Calculated results with some random noise added

1. zinc-blende boron nitride in F4̄3m, diffusion of interstitial Au, singly positive: approximate r²SCAN E_m (3D) 3.64 eV